# Neural-network predictions for known or invented materials

## MgGa2C2 [P-3m1], Mg vacancy
ML-r²SCAN with HSE06 band edges results
remark: further charges may be stable
E_c − ε(0/−): 2.0 eV

## LiPd(10-10)/LiCu3(100) (Pm-3m) interface
ML-r²SCAN+rVV10 results
CPD: 0.4 eV

## potassium rhodium fluoride (K2RhF5) [C2/c, #15]
ML-r2SCAN results
estimated minimum direct band gap with spin-orbit coupling: 1.6 eV

## Cs3VO(CrO3)(O2)2 [Cm, #8], at 300 kelvin
ML-r2SCAN results
phonon thermal conductivity κ_ph in grains of size 100 nm: 0.6 W/m-K

## Ho4VP3O16 [P2/m, #10]
ML-r²SCAN+U results
remark: 4f moments left out
min(E_non-FM) − E_FM: 0 meV per magnetic atom

## ordered Sr0.5Ca0.5ZnSi [P-3m1, #164]
ML-r2SCAN results
real relative permittivity (n² − k²) at 633 nm: 8

## Cu10Pd5Ru3 intermetallic [P4mm, #99]
ML-r2SCAN results
R(633 nm): 69 %

## KNiAsO4 [R-3, #148], at 300 kelvin
ML-r²SCAN+U results
median mean free path of heat-carrying phonons: 32 nm

## titanium sulfide (Ti2S3) [P21/m, #11]
ML-r2SCAN results
Fermi-level density of states: 0.26 per eV per atom

## strontium chromium silicide (Sr3Cr2Si3) [Cmcm, #63]
ML-r2SCAN results
spin polarization of the current: 1 %

## AgWSbO6 [P-31c]
ML-HSE06 results
estimated minimum direct band gap with spin-orbit coupling: 2.0 eV

## Ti2Cu2Au3 intermetallic [C2/m, #12]
ML-r2SCAN results
crystallographic density D_x: 13 g cm⁻³

## Ti4CuZn3 intermetallic [P4/mmm, #123]
ML-r2SCAN results
Fermi-level density of states: 0.54 per eV per atom

## LuMoO4Cl [P-1, #2]
ML-r2SCAN results
electron Fröhlich coupling constant: 4

## ordered Ba2.25Sr0.75CO5 [R-3c, #167]
ML-r²SCAN+U and HSE06 results
ionic dielectric constant: 12

## P213 FeSi(100) on P63mc CdSe(10-10)
ML-r²SCAN+rVV10 with HSE06 band edges results
conduction band step from CdSe to FeSi: 0.6 eV

## gallium manganese chromium oxide (Ga2MnCrO6) [P21/c, #14]
ML-r²SCAN+U and HSE06 results
electronic polarizability volume: 13 Å³ per formula unit

## YMg4Ni intermetallic [Pmma, #51]
ML-r2SCAN results
total DOS at the Fermi energy calculated with SOC: 0.55 per eV per atom

## In2V3 intermetallic [R-3c, #167]
ML-r2SCAN results
θ_CW: -890 K

## MgFeSeN [Pca21, #29]
ML-r2SCAN results
C11: 110 GPa

## Y2Co2Zn3 intermetallic [C2/m, #12]
ML-r2SCAN results
lowest free-carrier plasma energy: 2.1 eV

## Cs2TaO3F [I4mm, #107]
ML-r2SCAN results
in-plane electron effective mass m*_ab: 0.4 m0

## Sr2Pt3ZnIn4 [P-4m2]
ML-r2SCAN results
absorption cross section per unit volume of a small sphere in water from 400 to 700 nm: 28 μm²/μm³

## BaAl2VP3O14 [P-1]
ML-r²SCAN+U and HSE06 results
electronic zero-frequency reflectivity R(0): 0.07